Q: What does ML-r2SCAN+rVV10 with HSE06 band edges give for a selenium-on-radium antisite (SeRa) in CdSmRaPSe₂ [#63] (remark: further charges may be stable; 4f levels left out)?
A: The transition level above valence band (+1/0) is 0.31 eV.

Q: What does ML-r2SCAN with HSE06 band edges give for O vacancy in Ag2CuPtO4 [P2/m] (remark: further charges may be stable)?
A: The transition level above valence band (+1/0) is 0.57 eV.

Q: What does ML-r2SCAN with HSE06 band edges give for an interstitial hydrogen atom (Hᵢ) in magnesium azide [#11] (remark: further charges may be stable)?
A: The transition level above valence band (+1/0) is 2.07 eV.

Q: What does ML-r2SCAN with HSE06 band edges give for strontium substituting for barium (SrBa) in Pt₂Ba₅O₉ [#150] (remark: further charges may be stable)?
A: The transition level above valence band (+1/0) is 0.39 eV.

Q: What does ML-r2SCAN with HSE06 band edges give for N on O's site in Mg3TeO6 [R-3] (remark: further charges may be stable)?
A: The transition level above valence band (+1/0) is 1.40 eV.

Q: What does ML-r2SCAN with HSE06 band edges give for the hafnium self-interstitial (Hfᵢ) in HfSrN₂ [#141] (remark: further charges may be stable)?
A: The transition level above valence band (+1/0) is 1.31 eV.

Q: What does ML-DFT-HSE06 give for an interstitial lithium atom (Liᵢ) in gallium arsenate [#152] (remark: further charges may be stable)?
A: The transition level above valence band (+1/0) is 4.94 eV.

Q: What does ML-DFT-HSE06 give for As on S's site in PdS [P42/m] (remark: further charges may be stable)?
A: The transition level above valence band (+1/0) is 0.56 eV.

Task: estimate the ML-DD-RSH-CAM result for Dy on Cu's site in Cu2CdSiSeS3 [Cm] (remark: further charges may be stable; 4f levels left out).
Answer: transition level above valence band (+1/0) 2.19 eV

Q: What does ML-DD-RSH-CAM give for selenium substituting for arsenic (SeAs) in CaAs₂O₆ [#162] (remark: further charges may be stable)?
A: The transition level above valence band (+1/0) is 5.37 eV.

Task: estimate the ML-r2SCAN+rVV10 with HSE06 band edges result for sulfur substituting for chlorine (SCl) in NbSeCl₃ [#13] (remark: further charges may be stable).
Answer: transition level above valence band (+1/0) 0.17 eV

Task: estimate the ML-DD-RSH-CAM result for F on O's site in BaCO3 [Pnma] (remark: further charges may be stable).
Answer: transition level above valence band (+1/0) 5.30 eV

Q: What does ML-r2SCAN+rVV10 with HSE06 band edges give for lanthanum substituting for strontium (LaSr) in Bi₄Sr₅Ba [#164] (remark: further charges may be stable)?
A: The transition level above valence band (+1/0) is 0.80 eV.

Q: What does ML-r2SCAN with HSE06 band edges give for O vacancy in Os(NH3)4(NO)Cl3 [I4mm] (remark: further charges may be stable)?
A: The transition level above valence band (+1/0) is 0.98 eV.

Q: What does ML-r2SCAN with HSE06 band edges give for bromine substituting for tellurium (BrTe) in RuSbTe [#14] (remark: further charges may be stable)?
A: The transition level above valence band (+1/0) is 0.66 eV.

Task: estimate the ML-r2SCAN+rVV10 with HSE06 band edges result for zirconium substituting for scandium (ZrSc) in ScSbTe₃ [#62] (remark: further charges may be stable).
Answer: transition level above valence band (+1/0) 0.97 eV

Q: What does ML-DFT-HSE06 give for N on O's site in Hg2GeO4 [Fddd] (remark: further charges may be stable)?
A: The transition level above valence band (+1/0) is 0.62 eV.

Task: estimate the ML-r2SCAN with HSE06 band edges result for a cesium-on-silicon antisite (CsSi) in AlCsSi₂As₄ [#3] (remark: further charges may be stable).
Answer: transition level above valence band (+1/0) 0.45 eV

Q: What does ML-DFT-HSE06 give for interstitial H in AgCd2GaS4 [I-42m] (remark: further charges may be stable)?
A: The transition level above valence band (+1/0) is 2.04 eV.

Task: estimate the ML-r2SCAN with HSE06 band edges result for barium substituting for gold (BaAu) in Au₂Se₄O₁₁ [#15] (remark: further charges may be stable).
Answer: transition level above valence band (+1/0) 0.78 eV

Q: What does ML-DFT-HSE06 give for bromine substituting for sulfur (BrS) in hafnium trisulfide [#11] (remark: further charges may be stable)?
A: The transition level above valence band (+1/0) is 1.91 eV.

Task: estimate the ML-DFT-HSE06 result for the tellurium self-interstitial (Teᵢ) in ZnBeTe₂ [#122] (remark: further charges may be stable).
Answer: transition level above valence band (+1/0) 0.35 eV

Task: estimate the ML-DFT-HSE06 result for niobium substituting for hafnium (NbHf) in HfCa₆O₈ [#225] (remark: further charges may be stable).
Answer: transition level above valence band (+1/0) 4.35 eV

Q: What does ML-DFT-HSE06 give for Tm on Sr's site in Sr2InNbO6 [P21/c] (remark: further charges may be stable; 4f levels left out)?
A: The transition level above valence band (+1/0) is 4.43 eV.